Estimates for ideal, clean interfaces

With ML-r²SCAN+rVV10, we obtain for Ru(0001) (P6_3/mmc) on Ti2AlN(0001) (P6_3/mmc) an ideal work of separation (W_sep) of 5.8 J/m2.

Calculations on TaN(100) (Fm-3m) on GaSb(110) (F-43m) with ML-r²SCAN+rVV10 (remark: this method failed a lab check: work of separation) yield an ideal work of separation (W_sep) of 1.3 J/m2.

Calculations on Rb2PtCl6(100) (Fm-3m) on In2O3(100) (Ia-3) with ML-r²SCAN+rVV10 yield an ideal work of separation (W_sep) of 0.4 J/m2.

With ML-r²SCAN+rVV10, we obtain for MoC(11-20) (P-6m2) on Mo5Si3(100) (I4/mcm) an ideal work of separation (W_sep) of 4.3 J/m2.

Calculations on P63/mmc Ti(0001) on Pm-3m TmTl(111) with ML-r²SCAN+rVV10 yield an ideal work of separation (W_sep) of 2.7 J/m2.

Calculations on Ti3Al(0001) (P6_3/mmc) on Co2MnGa(110) (Fm-3m) with ML-r²SCAN+rVV10 yield an ideal work of separation (W_sep) of 4.6 J/m2.

With ML-r²SCAN+rVV10, we obtain for NiAs(10-10) (P6_3/mmc) on MgTiO3(01-12) (R-3) (remark: this method failed a lab check: work of separation) an ideal work of separation (W_sep) of 0.6 J/m2.

Calculations on the rock salt-type KCl(110)/TiN(001) interface with ML-r²SCAN+rVV10 (remark: this method failed a lab check: a work of adhesion's change between two substrates) yield a separation work of 0.4 J/m2.

Calculations on PrHg(110) (Pm-3m) on LaSeF(10-10) (P6_3/mmc) with ML-r²SCAN+rVV10 (remark: this method failed a lab check: work of separation) yield an ideal work of separation (W_sep) of 1 J/m2.

Calculations on Im-3m Li(111) on P4/nmm LaOCl(001) with ML-r²SCAN+rVV10 (remark: this method failed a lab check: work of separation) yield an ideal work of separation (W_sep) of 0.4 J/m2.

Calculations on SrNb4O6(001) (P4/mmm) on HoAs(100) (Fm-3m) with ML-r²SCAN+rVV10 yield an ideal work of separation (W_sep) of 1.6 J/m2.

Calculations on Nd(0001) (P6_3/mmc) on ZrCl2(0001) (R3m) with ML-r²SCAN+rVV10 (remark: this method failed a lab check: work of separation) yield an ideal work of separation (W_sep) of 0.8 J/m2.